Values estimated by a neural network for real and hypothetical materials.

a-La42C33N19H6 (at.%, mass density 2.965 g cm⁻³)
functional: ML-DFT-r2SCAN
remark: a learned potential made the glass
static k value: 18.1

a-Al2O3–crystalline TcTiC2 interface, interfacial oxygen 4.5 nm⁻²
functional: ML-DFT-r2SCAN
remark: a learned potential made the glass
work per unit area to separate the interface without relaxation: 2.32 J/m²